At the ML-r2SCAN level, TaMnNi2 intermetallic (P4/mmm) shows a plasma frequency ωp of 4.0 eV.

According to ML-r2SCAN, SrTa2Al6Zn2Rh4 (Pm) has a plasma frequency ωp of 3.3 eV.